At the ML-DFT-r2SCAN level, NiPtO$_3$ (R3c, no. 161) shows a r²SCAN energy gap without spin-orbit interaction of 1.14 eV.
According to ML-DFT-r2SCAN, La3Hf4N3 (P3) has a T$_{Debye}$ of 297 K.
At the ML-DFT-r2SCAN level, Sn2PbPt2 (Immm) shows a spectral reflectance R(λ) at 550 nm of 62.1 %.
According to ML-DFT-r2SCAN, Ta$_3$Al$_6$Zn$_8$Co$_6$Ir$_3$ (Pm, no. 6) has a luminous transmittance of a 10 nm thick film of 20.3 %.